Wherever a method is named below, the value is a machine-learned estimate of what it would give, not a calculation or measurement. Some random noise has been added.

Going by estimated r2SCAN+rVV10, the relaxed work of separation (impurity left on the energetically preferred surface) for NbC(001) coated with Mo(110), with O at a dose of 6.0e14 cm^-2 at the boundary (remark: this method has passed no lab check, and failed one on pairs that react) should be about 1.2 J/m^2.
The interfacial work of separation obtained with estimated DFT-r2SCAN for an overlayer of Ba(110) on TiC(110) with Cl at a coverage of 1/2 ML at the buried interface (remark: not checked against measurements) is 2.18 J/m^2.
Here the relaxed work of separation for an interface holding F at a coverage of 0.59 ML between Ni(111) and ZrN(110) (remark: this method has passed no lab check, and failed one on pairs that react) is given by estimated r2SCAN+rVV10 as about 0.7 J/m^2.
As for the Ga(010)/NaF(001) boundary decorated with an amount of F equivalent to 1/3 ML (remark: this method failed a lab check: a work of adhesion's change between two substrates), the relaxed separation work (lower of the values for leaving the impurity on the film or on the substrate) with estimated r2SCAN+rVV10 comes out at 0.5 J/m^2.
This section concerns an interface holding Al impurities at 1.0e15 cm⁻² between Cu(111) and rutile-type TiO2(110) (remark: not checked against measurements), whose relaxed separation work in estimated DFT-r2SCAN is about 1.7 J/m^2.
Question: For Ag(111) on Ta3N5(110) with 4.4 atoms/nm² of S trapped beneath the film (remark: not checked against measurements), what is the relaxed work of separation (impurity left on the energetically preferred surface) in estimated DFT-r2SCAN? Answer: 0.5 J/m^2.
According to estimated DFT-r2SCAN, the work of separation for the Pb(111)/La2SiO5(100) boundary decorated with 7.6e14 B atoms per square centimetre (remark: not checked against measurements) equals about 0.8 J/m^2.
The relaxed work of adhesion obtained with estimated r2SCAN+rVV10 for Ag(001) on WSi2(001) with 11.9 atoms of P per square nanometre where the two meet (remark: this method has passed no lab check, and failed one on pairs that react) is about 1.2 J/m^2.
As for CuAu(101) bonded to Nb2C(01-11) with 7.5e14 S atoms per square centimetre in between (remark: not checked against measurements), the interfacial work of separation with estimated DFT-r2SCAN comes out at 0.9 J/m^2.
Here the impurity-modified work of separation for an overlayer of Co(0001) on ZrSiO4(100) with 7.6 Mg atoms per square nanometre at the buried interface (remark: not checked against measurements) is given by estimated DFT-r2SCAN as about 1.1 J/m^2.
For the interface between Pd(001) and NbN(001) containing an amount of N equivalent to 0.15 ML (remark: not checked against measurements), the estimated DFT-r2SCAN relaxed separation energy per unit area is 2.3 J/m^2.
This section concerns Al3Sc(111) on YOF(0001) with O at 0.75 monolayer coverage where the two meet (remark: this method failed a lab check: a work of adhesion's change between two substrates), whose relaxed separation work in estimated r2SCAN+rVV10 is 0.9 J/m^2.
Going by estimated DFT-r2SCAN, the relaxed film-substrate work of separation for a layer of Tl(0001) on a substrate of KBr(001) with 3.1 S atoms per square nanometre sandwiched between them (remark: not checked against measurements) should be 0.1 J/m^2.
The estimated r2SCAN+rVV10 prediction for the relaxed separation energy per unit area of In(101) on Al-terminated V2AlC(0001) with a sheet density of 9.3e14 S atoms per cm² trapped beneath the film (remark: this method has passed no lab check, and failed one on pairs that react) is about 0.9 J/m^2.
In this work, the relaxed film-substrate work of separation for the NiAl(110)-on-B-terminated YB2(0001) interface carrying 0.38 ML of F (remark: this method has passed no lab check, and failed one on pairs that react) at the estimated r2SCAN+rVV10 level is 1.95 J/m^2.
With estimated DFT-r2SCAN, the relaxed work of separation for Ag(111)/MoSi2(001) with B at 2/3 monolayer coverage between film and substrate (remark: not checked against measurements) is 1.08 J/m^2.
When a film of Ag(001) on Si-terminated V3Si(111) with Cr at 9.7 atoms per nm² at the interface (remark: not checked against measurements) is treated with estimated DFT-r2SCAN, the relaxed work of separation is 2.2 J/m^2.
Note that the estimated r2SCAN+rVV10 relaxed separation energy per unit area for an interface holding 6.2e14 F atoms per square centimetre between Sn(100) and HfN(001) (remark: this method has passed no lab check, and failed one on pairs that react) is about 0.8 J/m^2.
